Estimates, from a fitted model

compound | ML-estimated static dielectric constant
Rb₂MnS₃ [C2/m], 7.6
Al₀.₉₁In₀.₀₉N, 9.7
CsDy₃Cl₁₀, 7.6
KYGe₂O₆, 8.9
MgRuF6, 5.5
Ca₅Ta₂Nb₂O₁₅ [P3̄m1], 35.7
Ba₃ZnIrO₆, 15.2
CaNb2CoIrO9, 20.0
AgRu(SeO₄)₂, 9.5
NiWS₄, 14.5
FeSc₂Te₄, 23.3
Ba₃CuNb₂O₉ (barium copper niobate), 35.0
BiH₃, 10.0
Y4Si2Se3O7, 13.4
TaAsO₄, 27.7
Cd₂C [Fm3̄m], 18.7